According to ML-DFT (r2SCAN), amorphous Al–Si–La–O–N (20 at.% Al, 19.2 at.% Si, 1.6 at.% La, 35.5 at.% O and 23.6 at.% N) (remark: a learned potential made the glass) has a formation energy of -2.25 eV/atom. According to ML-DFT (r2SCAN), Nb2AlSn in P42/mmc has a plasma frequency of 3.36 eV. At the ML-r²SCAN+rVV10 with HSE06 band edges level, 1L-HfS₂ supported on HfSiS (remark: this method failed a lab check) shows an electron barrier of 0.25 eV. At the ML-evGW0 level, NbTeH₃ in P2/c, No. 13 shows a predicted band gap of 0.97 eV. According to ML-r²SCAN with HSE06 band edges, H-terminated diamond (111) covered by NbNi₃ (remark: this method failed a lab check) has an electron barrier of 4.57 eV. According to ML-DFT (r2SCAN), Ba₂La₃CuOs₂Pd₄ in Pmmm, No. 47 has a bulk modulus of 66 GPa. According to ML-hybrid DFT (HSE06), Ag3BiSiO4(CO3) in P21/m has a predicted band gap of 3.06 eV. According to ML-DFT (r2SCAN), neutral V_O in Bi₂Sb₂SiO₈ in Pcca, No. 54 (O-rich chemical potentials) has a formation energy of 3.57 eV.